# Properties predicted by machine learning for possibly hypothetical materials (not first-principles results)

compound & symmetry & method & result \\
\hline
barium lanthanum sulfide (Ba3La2S) & Imm2, #44 & ML-r2SCAN+rVV10 & interband ε2 (1 eV) 24 \\
magnesium manganese oxide (Mg15MnO16) & Im-3m, #229 & ML-HSE06 & magnetisation 0.14 T \\
intermetallic SrCaBi2 & P4/mmm, #123 & ML-r2SCAN+rVV10 & interband ε2 (1.5 eV) 2.2 \\
intermetallic Mg2Pt9In & P4/mmm, #123 & ML-r2SCAN & elastic constant (C12) 177 GPa \\